KAl3Te4 (#8) was studied in ML-HSEsol (remark: without LO-TO splitting), where its highest-frequency Γ mode without LO–TO splitting equals 413 cm^-1. Within ML-r2SCAN, K2Ba3Zn2PdO16 (#2) (remark: without LO-TO splitting) is found to have a highest-frequency Γ mode without LO–TO splitting of 1010 cm^-1. HgGa2Ge2O6 (P-31m) was studied in ML-HSE06 (remark: without LO-TO splitting), where its highest-frequency Γ mode without LO–TO splitting equals 878 cm^-1. Within ML-r²SCAN+U, Sr4Sn4O11 (#1) (remark: without LO-TO splitting) is found to have a highest-frequency Γ mode without LO–TO splitting of 711 cm^-1. Ca2AlPO5 (Ima2) was studied in ML-r²SCAN+U (remark: without LO-TO splitting), where its highest-frequency Γ mode without LO–TO splitting equals 1010 cm^-1. SrCaMg2In2F10 (P-31c) was studied in ML-r2SCAN (remark: without LO-TO splitting), where its highest-frequency Γ mode without LO–TO splitting equals 508 cm^-1. Within ML-r²SCANh, SrZr2O5 (#189) (remark: without LO-TO splitting) is found to have a highest-frequency Γ mode without LO–TO splitting of 777 cm^-1. Ba2CuSiGe (#12) was studied in ML-r2SCAN (remark: without LO-TO splitting), where its highest-frequency Γ mode without LO–TO splitting equals 312 cm^-1. Within ML-PBEsol+U, SrMnSiO5 (#194) (remark: without LO-TO splitting) is found to have a highest-frequency Γ mode without LO–TO splitting of 986 cm^-1. Ga4SiC4 (P63mc) was studied in ML-r²SCAN+rVV10 (remark: without LO-TO splitting), where its highest-frequency Γ mode without LO–TO splitting equals 861 cm^-1. Within ML-r²SCAN0, SrTm2O4 (#62) (remark: without LO-TO splitting) is found to have a highest-frequency Γ mode without LO–TO splitting of 647 cm^-1. BeGaSiP3 (#160) was studied in ML-r2SCAN (remark: without LO-TO splitting), where its highest-frequency Γ mode without LO–TO splitting equals 588 cm^-1. Within ML-r2SCAN, Nd3CuSnS7 (#173) (remark: without LO-TO splitting) is found to have a highest-frequency Γ mode without LO–TO splitting of 388 cm^-1. Hf2AsBiO8 (#82) was studied in ML-r2SCAN (remark: without LO-TO splitting), where its highest-frequency Γ mode without LO–TO splitting equals 755 cm^-1. Within ML-r2SCAN, Hf3Zn3SiNi (#71) (remark: without LO-TO splitting) is found to have a highest-frequency Γ mode without LO–TO splitting of 356 cm^-1. Within ML-r2SCAN, Sr6Si10Ge5N24 (Cc) (remark: without LO-TO splitting) is found to have a highest-frequency Γ mode without LO–TO splitting of 1071 cm^-1.